Machine-learning estimates, not calculations

InGaZnO4 [P2/m], one W atom in place of a host Ga atom adjacent to substitutional Ti on the In site, an ordered alloy
functional: ML-predicted HSE06
remark: shallow levels aren't counted
+3/+2 level below the conduction band minimum: 0.69 eV